Surrogate-model predictions

We ran estimated DFT-HSE06 on F on O's site next to interstitial N in wurtzite ZnO (space group P63mc) (remark: shallow levels aren't counted) and found that its transition level above valence band (+1/0) is 0.88 eV.
When the complex formed by H in an interstitial position and Hf-site Sn in baddeleyite-type HfO₂ is calculated with ML-predicted DFT-HSE06, the binding energy (positive if they attract) (between neutral defects) is 1.13 eV.
We ran ML-estimated DFT-HSE06 on Nb on Mo's site next to Zn on Mo's site in 2H-MoS2 (space group P63/mmc) (remark: shallow levels aren't counted) and found that its transition level above valence band (0/-1) is 0.13 eV.
We ran ML-estimated DFT-r2SCAN on Al-vacancy-assisted migration of Al-site Ca in Al (space group Fm3̄m) (fcc) and found that its migration barrier is 1.24 eV.